Estimates from a network trained on simulations for possibly hypothetical materials (not first-principles results):

Calculations on C4H9B5La2O15 (Cc) with ML-HSE06 yield an estimated bandgap energy of 6.64 eV.

With ML-r2SCAN, we obtain for a neutral missing zirconium atom in PdZr7O16 (P1) (at the Zr-rich extreme) an E_form of 14.32 eV.